Estimated by a model fitted to DFT

ML-r2SCAN+rVV10 gives R-3m PtCoO2(01-12) on P63/mmc Tm(0001) an interface separation energy of 4.7 J/m².
ML-r2SCAN+rVV10 predicts that P31c Ge3N4(10-10) on Fm-3m NaCl(100) has an interface separation energy of 0.8 J/m².
ML-r2SCAN+rVV10 predicts that a PdSb2(111)/WB2(0001) junction has an interface separation energy of 3.1 J/m².
ML-r2SCAN+rVV10 predicts that a CoPt(100)/SrSn2As2(0001) junction has an interface separation energy of 2.1 J/m².
ML-r2SCAN+rVV10 gives a Ni3B(001)/Hf2Ge(101) junction an interface separation energy of 4.5 J/m².
ML-r2SCAN+rVV10 gives Au(111) deposited on SnO2(100) (rutile structure) (remark: this method failed a lab check: a work of adhesion's change between two substrates) a work of interfacial separation per unit area of 0.8 J/m².
ML-r2SCAN+rVV10 predicts that a V2B3(010)/monoclinic Ga2O3(100) junction (remark: this method failed a lab check: work of separation) has an interface separation energy of 2.7 J/m².
ML-r2SCAN+rVV10 gives a HfPdSn(110)/Cu2GeS3(010) junction an interface separation energy of 1.9 J/m².
ML-r2SCAN+rVV10 gives a NbPd3(101)/La2BiO2(101) junction an interface separation energy of 2.6 J/m².
ML-r2SCAN+rVV10 gives a body-centered cubic W(110)/Ca3AsN(110) junction (remark: this method failed a lab check: work of separation) an interface separation energy of 1.6 J/m².
ML-r2SCAN+rVV10 gives a Ta2C(0001)/ZnGeN2(100) junction (remark: this method failed a lab check: work of separation) an interface separation energy of 4.1 J/m².
ML-r2SCAN+rVV10 predicts that I4/mmm Ca4P2O(001) on Pnma CaSc2O4(001) has an interface separation energy of 1 J/m².
ML-r2SCAN+rVV10 gives a ZnSnF6(01-12)/CdUO4(010) junction an interface separation energy of 0.4 J/m².
ML-r2SCAN+rVV10 predicts that Fm-3m Ag(100) on Pnnm CaCl2(110) (remark: this method failed a lab check: work of separation) has an interface separation energy of 0.4 J/m².
ML-r2SCAN+rVV10 predicts that a NbSi2(10-10)/cubic LaAlO3(110) junction (remark: this method failed a lab check: work of separation) has an interface separation energy of 1.8 J/m².
ML-r2SCAN+rVV10 gives a Ni3Ge(111)/Li3P(0001) junction (remark: this method failed a lab check: work of separation) an interface separation energy of 1.3 J/m².
ML-r2SCAN+rVV10 predicts that P63/mmc C(0001) on I-42d CuAlS2(101) (remark: this method failed a lab check: work of separation) has an interface separation energy of 0.3 J/m².
ML-r2SCAN+rVV10 predicts that Zr(0001) on LiTaO3(10−10) (lithium niobate structure) (remark: this method failed a lab check: a work of adhesion's change between two substrates) has a work of interfacial separation per unit area of 2.3 J/m².
ML-r2SCAN+rVV10 gives a LaMg(100)/SrF2(110) junction (remark: this method failed a lab check: work of separation) an interface separation energy of 0.9 J/m².
ML-r2SCAN+rVV10 gives a Na(110)/Ge(110) junction (remark: this method failed a lab check: work of separation) an interface separation energy of 1.7 J/m².
ML-r2SCAN+rVV10 predicts that a WSi2(101)/Cr2AlC(10-10) junction has an interface separation energy of 2.2 J/m².
ML-r2SCAN+rVV10 predicts that an AlAs(100)/PrOI(001) junction has an interface separation energy of 0.4 J/m².
ML-r2SCAN+rVV10 predicts that a DyH2(111)/Be2C(111) junction (remark: this method failed a lab check: work of separation) has an interface separation energy of 1.1 J/m².
ML-r2SCAN+rVV10 gives TiAl(101) deposited on ZnO(10−10) (wurtzite structure) (remark: this method failed a lab check: a work of adhesion's change between two substrates) a work of interfacial separation per unit area of 2.4 J/m².